Learned estimates of DFT results

With ML-r²SCAN+rVV10, we obtain for a (110)-oriented surface of Cu$_{5}$S$_{4}$Y (Immm, no. 71) an ionization potential of 4.6 eV.
Calculations on a (011)-oriented surface of F$_{14}$LiMn$_{5}$W (Pm, no. 6) with ML-r²SCAN+U+rVV10 yield an ionization potential of 5.5 eV.
With ML-DFT (r2SCAN), we obtain for the (10-10) surface of ScAl2F9 (P-3m1) an ionization potential of 10.2 eV.
Calculations on a (013)-oriented surface of Ge$_{2}$N$_{3}$Na (Imm2, no. 44) with ML-r²SCAN+rVV10 yield an ionization potential of 4.7 eV.
Calculations on the (110) surface of BaGdAlO4 (I4mm) with ML-DFT (r2SCAN) yield an ionization potential of 5.1 eV.
With ML-DFT (r2SCAN), we obtain for a (071)-oriented surface of HfN$_{3}$Ta (Pnma, no. 62) an ionization potential of 5.9 eV.
With ML-r²SCAN+rVV10, we obtain for a (110)-oriented surface of BrIrSe (F$\bar{4}$3m, no. 216) an ionization potential of 5.4 eV.
Calculations on MgPSeS2 (40-3) (C2/m) with ML-r²SCAN+rVV10 yield an ionization potential of 6.3 eV.
Calculations on a (001)-oriented surface of CrH$_{5}$K$_{3}$OS (P2$_{1}$/c, no. 14) with ML-r²SCAN+rVV10 yield an ionization potential of 4.0 eV.
Calculations on a (001)-oriented surface of Br$_{4}$CsIn (I4$_{1}$/a, no. 88) with ML-r²SCAN+rVV10 yield an ionization potential of 7.3 eV.
Calculations on a (110)-oriented surface of AgPZn (F$\bar{4}$3m, no. 216) with ML-DFT (r2SCAN) yield an ionization potential of 4.7 eV.
Calculations on the (102) surface of KNbF6 (P42/mcm) with ML-DFT (r2SCAN) yield an ionization potential of 9.9 eV.
With ML-r²SCAN+rVV10, we obtain for the (20-23) surface of ZnSe (P63/mmc) an ionization potential of 5.7 eV.
Calculations on the (011) surface of CaY2TiO6 (Cmcm) with ML-DFT (r2SCAN) yield an ionization potential of 6.1 eV.
Calculations on a (101)-oriented surface of Be$_{2}$GeN$_{5}$ScSi (C222, no. 21) with ML-DFT (r2SCAN) yield an ionization potential of 5.4 eV.
Calculations on a (100)-oriented surface of Bi$_{2}$CeK$_{2}$O$_{9}$Te (Fm$\bar{3}$m, no. 225) with ML-DFT (r2SCAN) yield an ionization potential of 4.6 eV.